Machine-learning estimates, not calculations

An empty O lattice site next to a single Te atom replacing O in bixbyite Sc2O3 was studied in ML-predicted HSE06 (remark: shallow levels aren't counted), where its +1/0 level relative to the VBM equals 4.31 eV.